ML-HSE06 with spin–orbit coupling predicts that In0.375Ga0.625As0.75P0.25/Cd0.1875Mg0.8125S0.4375Se0.5625 on MgS0.75Te0.25(001) (remark: this method failed a lab check) has a band offset VBM(In$_{0.375}$Ga$_{0.625}$As$_{0.75}$P$_{0.25}$) − VBM(Cd$_{0.1875}$Mg$_{0.8125}$S$_{0.4375}$Se$_{0.5625}$) of 1.74 eV.